Estimated by a model fitted to DFT

Cr in place of one Si atom next to La replacing a C atom in 3C-SiC was studied in ML-HSE06, where its complex binding energy for total charge +1 equals 1.55 eV.